Properties predicted by machine learning for possibly hypothetical materials (not first-principles results).

Calculations on the interface of Ga$_{0.5625}$In$_{0.4375}$As with Al$_{0.3125}$In$_{0.6875}$As, (001) orientation, at the in-plane lattice constant of InP with ML-HSE06 + SOC (remark: this method failed a lab check) yield a hole barrier from the first layer into the second of 0.13 eV. Calculations on a (01$\bar{1}$2) slab of Ba$_{2}$MgO in R$\bar{3}$m with ML-r2SCAN meta-GGA yield a surface energy of 0.33 J/m2.